Surrogate-model predictions (not first-principles results)

When SiO2 covered by LaSn is calculated with ML-r2SCAN (remark: a learned potential made the glass), the work per unit area to separate the interface without relaxation is 1.71 J m-2.
When single-layer PtSe2 supported on CoSi2 (110) is calculated with ML-r2SCAN+rVV10, the energy per unit area to separate the interface into unrelaxed slabs is 1.03 J m-2.
When a dilute Hf solute in Ge (Fm-3m) is calculated with ML-r2SCAN, the heat of solution with respect to the pure elemental solute is 0.58 eV.
We ran ML-r2SCAN with hybrid band edges on the Mg0.6La0.4O1.2–Si interface (remark: a learned potential made the glass; this method failed a lab check) and found that its conduction band discontinuity ΔEc (positive if higher in the insulator) is 1.75 eV.
When ZrO2 covered by crystalline MoZrC2, interfacial oxygen 7 nm⁻² is calculated with ML-r2SCAN (remark: a learned potential made the glass; this method failed a lab check), the effective work function (EWF) is 3.99 eV.
We ran ML-r2SCAN+rVV10 with HSE06 band edges on F-43m GaP(110) on Pm-3m BaSnO3(100) and found that its valence band discontinuity ΔEv (positive if higher in the film) is 1.97 eV.
We ran ML-r2SCAN on SiO2 covered by crystalline HfN (remark: a learned potential made the glass; this method failed a lab check) and found that its effective work function (EWF) is 4.72 eV.
We ran ML-r2SCAN on a dilute La solute in Al (Fm-3m) and found that its heat of solution with respect to the pure elemental solute is 0.45 eV.
When the (001) surface of Ti3Te12Pd5Au2 (I4/mmm) is calculated with ML-r2SCAN, the DFT-r2SCAN CO adsorption energy is -0.35 eV.
When the (001) surface of KIn8As7Te2 (C2) is calculated with ML-r2SCAN, the IP is 2.76 eV.
When the (0001) face of Si3Cu2 (R-3m) is calculated with an ML model of the study of adsorption in HSE06+D4 (starting from r2SCAN's structures), the adsorption energy ΔE_S calculated with HSE06+D4 is -0.57 eV.
We ran ML-r2SCAN on amorphous Ga54Ge31H15 (mass density 2.037 g cm⁻³) (remark: a learned potential made the glass) and found that its static dielectric constant is 19.7.
When the (111) face of AlAg2Si2 (P4/nmm) is calculated with ML-r2SCAN, the surface energy is 0.61 J m-2.
We ran ML-r2SCAN on GdAlB2O6 (Ibam) and found that its predicted electronic band gap is 4.45 eV.
When Mg and Fe on each other's sites in RhFeMgO4 (P4122) (charge: 0) is calculated with ML-r2SCAN+U, the E_f (close antisite pair) is 0.27 eV.
When Zn14Ca4BaF38 (Pnnm) is calculated with ML-r2SCAN (remark: without LO-TO splitting), the highest phonon wavenumber at q = 0 (without LO–TO splitting) is 522 1/cm.
We ran ML-r2SCAN+rVV10 with HSE06 band edges on interstitial sulfur (S_i) in MgBa2B2S6 (C2/m) (remark: further charges may be stable) and found that its (0/-1) thermodynamic transition level above the valence band edge is 2.07 eV.
When SrO2 (001) covered by NaRhO2 (0001) is calculated with ML-r2SCAN+rVV10 with HSE06 band edges, the valence band discontinuity ΔEv (positive if higher in the film) is 2.54 eV.
We ran ML-r2SCAN+rVV10 on amorphous Si0.89B0.11O1.08N0.58 (remark: a learned potential made the glass) and found that its dens. is 2.47 g/cm^3.
We ran ML-HSE06 on VTi15S32 (R-3m) and found that its predicted electronic band gap is 0.06 eV.
When a magnesium-for-cobalt substitution (Mg_Co) in BaCo3P4O14 (P21/c) is calculated with ML-r2SCAN with HSE06 band edges (remark: further charges may be stable), the (0/-1) thermodynamic transition level above the valence band edge is 4.29 eV.
We ran ML-r2SCAN on the (110) face of ordered Rb0.5Na0.5PO3 (P21/c) and found that its surface energy is 0.35 J m-2.
When CaCN2 (01-12) covered by SiC2N4 (100) is calculated with ML-r2SCAN+rVV10 with HSE06 band edges, the valence band discontinuity ΔEv (positive if higher in the film) is -0.78 eV.
When a neutral iridium-site vacancy (V_Ir) in Ir2CaO5 (P4/mmm) (μ_Ir at the Ir-rich limit) is calculated with ML-r2SCAN, the ΔEf is 1.38 eV.